Approximate values: calculated results with some random noise added.

Within approximate r2SCAN, the transition level above valence band (+1/0) for a substitutional Si dopant complexed with a substitutional Sn dopant (SiC–SnC) in cubic C (Fd-3m) comes to about 1.40 eV.
When the fluorine interstitial at the interface between In0.25Ga0.75N and the GaN(0001) substrate (2.85×10¹⁴ cm⁻²) is treated with approximate HSE06, the segregation energy (from the interior of In0.25Ga0.75N) is -0.01 eV.
The approximate r2SCAN number for the unrelaxed work of separation of the amorphous alumina–crystalline V3ScN4 interface (remark: a learned potential made the glass) is 1.34 J/m².
The approximate r2SCAN+rVV10 with HSE06 band edges data give the hole barrier from the lower sheet into the upper for a MoxW1−xS2 (x = 0.25)/tungsten sulfoselenide heterobilayer (remark: this method failed a lab check: barrier for holes) as -0.34 eV.
When substitutional Sb on the As site at the AlAs/GaAs(001) interface (1.56×10¹⁴ cm⁻²) is treated with approximate r2SCAN, the energy relative to the main interface site (in place of As, in the interior of AlAs) is 0.27 eV.
For the binding energy (positive if they attract) (between neutral defects) for Hf on Ga's site next to Zn on Ga's site in β-Ga2O3 (C2/m), the approximate HSE06 value is 3.55 eV.
Applied to vacancy-assisted diffusion of substitutional S on O sites in tetragonal HfO4Si (I4_1/amd, zircon-type, neutral) (remark: At the highest saddle the closed shell isn't the lowest electronic state), approximate HSE06 gives the top of the highest hop in which the guest moves as 3.68 eV.
Property: segregation energy per defect; system: the Ru (10-13) GB with V_Ru (tight site); approximate r2SCAN (Ansatz, relaxing) value: -0.76 eV.
Approximate r2SCAN (Ansatz, on a learned potential's structure, mesh ang: 32) puts the segregation energy per defect for a Σ3(112) grain boundary in Cu with S for its tight atom, in a 2-fold cell at -0.27 eV.
With the approximate r2SCAN functional, the top of the highest hop in which the guest moves for vacancy-assisted diffusion of substitutional S on O sites in tetragonal O2Ti (P4_2/mnm, rutile, +2 charge state) works out to 0.61 eV.
Here the migration barrier (along [0 0 1]) for Au_i diffusion in tetragonal HfO4Si (I4_1/amd, zircon-type, -1 charge state) is given by approximate r2SCAN as about 0.30 eV.
Approximate r2SCAN | B_i diffusion in hexagonal GaN (P6_3mc, wurtzite, +3 charge state) | migration barrier (within the (0 0 1) plane) | 1.1 eV
Here the binding energy (positive if they attract) (between neutral defects) for a F substitutional on O complexed with a F substitutional on O (FO–FO) in rutile (O2Ti) (remark: sensitive to the host's soft mode) is given by approximate HSE06 as -0.21 eV.
According to approximate HSE06, the metastable transition level below conduction band (+2/+1) for Te on P's site next to interstitial H in zinc-blende GaP (F-43m) (remark: Te_P–H_i(+2) is lower with its parts further apart) equals 1.16 eV.
